Surrogate-model predictions for real and hypothetical materials:

With ML-r²SCAN, we obtain for Zr17Si9.4Y8.3O65.3 glass (remark: a learned potential made the glass) an ε(0) of 16.1.

With ML-HSE06 + spin-orbit coupling, we obtain for InAs0.625P0.375/Al0.5Ga0.5P0.25Sb0.75 on InP(001) (remark: this method failed a lab check) a valence band offset Ev(first layer) − Ev(second layer) of -0.41 eV.

With ML-r²SCAN, we obtain for a-ZrO2 covered by GaMg, interfacial oxygen 4.5 nm⁻² (remark: a learned potential made the glass) a rigid work of separation of 3.50 J m⁻².

Calculations on the Pb0.5Ba0.5HfO3/KSb0.5Ta0.5O3 heterojunction on SrHfO3(001) with an ML model of a dielectric-dependent hybrid + spin-orbit coupling (remark: this method failed a lab check) yield a valence band offset Ev(first layer) − Ev(second layer) of 0.79 eV.

With ML-r²SCAN, we obtain for a (0 1 0)-oriented surface of triclinic Eu2W4O15 [P-1, #2] (from the bulk band edges) an IP of 7.78 eV.

With ML-r²SCAN, we obtain for tetragonal Sc5PdAl4 [P4/mmm, #123] a formation enthalpy of -0.55 eV atom⁻¹.

With ML-r2SCAN+rVV10, we obtain for SbTeS glass (atomic ratio Sb:Te:S = 7:64:29) (remark: a learned potential made the glass) a Young modulus of 18.5 GPa.

With an ML model of a dielectric-dependent hybrid + spin-orbit coupling, we obtain for the PbTi0.5Sn0.5O3/BaTiO3 heterojunction on KTaO3(001) (remark: this method failed a lab check) a conduction band offset Ec(second layer) − Ec(first layer) of -0.54 eV.

With ML-r2SCAN+rVV10, we obtain for PTeSe glass (atomic ratio P:Te:Se = 3:21:76) (remark: a learned potential made the glass) a dens. of 4.58 g cm⁻³.

With ML-r²SCAN, we obtain for NaLiTiAgCl6 [Pmm2] an average electron effective mass of 9.2 m₀.

Calculations on a Rh (111) contact to single-layer GeS with ML-r2SCAN+rVV10 with HSE06 band edges (remark: this method failed a lab check) yield a Schottky barrier Φn of 0.89 eV.

Calculations on Si35.6K5.3O29.5N29.5 glass with ML-r2SCAN+rVV10 (remark: a learned potential made the glass) yield a Young modulus of 121 GPa.

Calculations on tetragonal Lu31MoO32 [I4mm, #107] with ML-r²SCAN yield a bulk modulus B of 155 GPa.

Calculations on cubic Cu2O3 (copper sesquioxide) [Ia-3, #206] with ML-HSE06 yield a predicted electronic band gap of 1.27 eV.

With ML-r²SCAN, we obtain for Mg16.8La15.9Al12.7O44.8N9.8 glass (remark: a learned potential made the glass) a predicted energy gap including band tails of 2.75 eV.

With ML-DD-RSH-CAM, we obtain for N on O's site in Sr7Hf(BO3)6 [R-3] (remark: further charges may be stable) a trap level Et − Ev (−/0) of 3.92 eV.